About these data: all values are estimated by a machine-learned model of the named method and are neither calculated nor measured. Some random noise has been added.

When one Ti atom in an interstitial position located at the Si(110)/PtGe2 boundary (remark: an idealized interface) is treated with ML-r²SCAN, the solute segregation energy (energy with the dopant at its preferred interface site less that with it in the semiconductor) is -2.2 eV.
Within ML-HSE06, the trap binding energy (last interstitial only, all species neutral, positive if trapped) for interstitial C added to a cluster of three P substituted next to a vacancy in diamond-cubic Ge comes to 2.5 eV.
For Sr on Si's site next to vanadium on Ge's site in zinc-blende SiGe (F-43m, an ordered alloy), we find the ML-HSE06 pair binding energy (neutral pair from neutral constituents, > 0 is attractive) to be 3.3 eV.
Checked the ML-HSE06 attachment energy (one extra neutral interstitial joining a neutral cluster, positive if bound) for the Al interstitial held at the vacancy-dopant cluster Si3V in diamond-cubic germanium and got about 6.0 eV.
We report the ML-HSE06 E_bind (neutral pair from neutral constituents, > 0 is attractive) for an O atom occupying a Ge lattice site complexed with Zn in an interstitial position (O_Ge–Zn_i) in zinc-blende Si0.5Ge0.5 (F-43m, chemically ordered alloy) as 3.0 eV.
Using ML-r²SCAN+rVV10, we find that the relaxed separation work for a layer of Ta(110) on a substrate of TiO2-terminated cubic perovskite-structured SrTiO3(001) with N at 1/2 monolayer coverage sandwiched between them (remark: this method failed a lab check: a work of adhesion's change between two substrates) is about 1.9 J m⁻².
If you need the interface segregation energy (referenced to the dopant inside the semiconductor, negative if the best interface site attracts it) for the Er5Si3 (Mn5Si3 type)/Ge(001) heterointerface hosting an extra Sc atom between lattice sites (remark: an idealized interface), ML-r²SCAN gives -2.74 eV.
Next is the Pd(i)–Bi(N) pair in AlN, where ML-HSE06 puts the pair binding energy for neutral pair from neutral constituents (isolated defects minus complex) at 1.5 eV.
At the ML-r²SCAN level, the interfacial work of separation for Pd(001) bonded to rock salt-structured TiN(001) with 0.33 ML of H in between (remark: not checked against measurements) is 1.59 J m⁻².
